# Neural-network predictions (not simulated directly)

formula & theory & remark & result \\
\hline
NbH2 on a CdS (10-10) substrate & ML-r2SCAN meta-GGA & - & interface energy 0.60 J/m² \\
non-crystalline Si43B25C20N12 (ρ = 2.394 g/cm³) & ML-r²SCAN+rVV10 & a learned potential made the glass & Young's modulus 174 GPa \\